ML-r²SCAN gives LiFe2Al2B in P4/mmm a universal anisotropy index of 0.88.
ML-r2SCAN+rVV10 predicts that RbKSnSe2Te in C2/m has a distance to the next conduction band of 0.54 eV.
ML-r²SCAN predicts that MgTiMnIn in P4mm has a colour CIELAB (L*) of 79.1.
ML-GGA-PBEsol gives TiTaIn in P4/nmm a volume of 18.7 Å³/atom.
ML-r2SCAN+rVV10 predicts that Ba2SiTe3Se in R-3c (at 300 K) has a frequency below which heat is carried (90%) of 76 cm-1.
ML-r²SCAN gives Y3Pt2Sn3 in Cmcm a transverse sound speed of 2.28 km/s.
ML-r²SCAN predicts that Co4FeIr3 in I4/mmm has a density of 14.3 g/cm³.
ML-r2SCAN+U gives GdCoNiPd2O9 in P-3m1 (at 300 K) a frequency below which heat is carried (90%) of 222 cm-1.
ML-r2SCAN+rVV10 gives SrRh2Se4 in Pnma a hole density of states mass of 3.12 m_e.
ML-r²SCAN predicts that FeGe2Ga3 in P4/mmm has a width of hyperbolic range of 0.000 eV.
ML-r²SCAN predicts that Ca3Al4O9 in Cmm2 has an electron polaron mass of 0.74 m_e.
ML-r²SCAN predicts that Os2TiGa in P4/mmm has a permittivity at 633 nm (ε2) of 16.2.
ML-r²SCAN gives La4Cu3Rh in Pmm2 a universal anisotropy index of 1.55.
ML-r²SCAN gives LaCa2Zr in R3m a plasmonic quality −ε1/ε2 at 633 nm of 0.50.
ML-r2SCAN+rVV10 gives BaCaRh in P4/nmm a sunlight absorbed by an opaque piece of 49.9 %.
ML-r²SCAN gives AuAs3 in Pmm2 a resistivity times mean free path along worst axis of 14.0 ×10⁻¹⁶ Ω m².